# Estimates from a network trained on simulations for real and hypothetical materials (not calculations)

We ran ML-r²SCAN on Ta4MnFe (P4/mmm) and found that its interband ε2 (1.5 eV) is 32.7.
We ran ML-r²SCAN on TaIn2CuS2 (I-4m2) and found that its mean interband ε2 from 800 to 2500 nm is 15.5.
We ran ML-r²SCAN on InMn3C (Pm-3m) and found that its permittivity at 633 nm (ε2) is 17.9.
We ran ML-r²SCAN on Ba3SiGaSn2 (Imm2) and found that its elastic constant (C66) is 28.7 GPa.
We ran ML-r²SCAN on Fe4NbTi (F-43m) and found that its permittivity at 633 nm (ε1) is -1.2.
When Sn2KCsO5 (Cmcm) is calculated with ML-r²SCAN, the bulk over shear modulus is 2.18.
We ran ML-r²SCAN+rVV10 on Ga9Al3Se3S (Imma) and found that its reflectance (450 nm) is 54.9 %.
We ran ML-r²SCAN on EuY2Ba (Pmm2) and found that its interband ε2 (2 eV) is 14.5.
We ran ML-r²SCAN+U on NbThCoO6 (P4_2nm) and found that its predicted least direct gap is 2.01 eV.
We ran ML-r²SCAN on Sr3Pu3Ti9HgSe4 (Amm2) and found that its density is 6.98 g/cm³.
We ran ML-r²SCAN on Dion–Jacobson Ta3Sr2RbO10 and found that its electron mass (in the ab plane) is 0.31 m_e.
We ran ML-r²SCAN on Ga2Ag2Sr (I4/mmm) and found that its elastic constant (C12) is 27 GPa.
When VNb3C2P2 (P3m1) is calculated with ML-r²SCAN, the reflectance (633 nm) is 53.9 %.
We ran ML-r²SCAN on PtZnNpMgO8 (Cmmm) and found that its size of the spin polarisation at Fermi level is 59.7 %.
We ran ML-r²SCAN on Cu2Co3 (I4/mmm) and found that its sunlight absorbed by an opaque piece is 27.9 %.
We ran ML-r²SCAN on Ga3As2PF18 (P2) (at 300 K) and found that its median free path (heat carriers) is 5.5 nm.